Machine-learning estimates, not calculations

Fm-3m Ni(100) on P-3m1 CaCd2P2(0001) by estimated r2SCAN+rVV10 (remark: this method failed a lab check: work of separation) → separation work 2.26 J/m2
R-3m Bi2Se3(0001) on P63mc CuI(11-20) by estimated r2SCAN+rVV10 → separation work 0.18 J/m2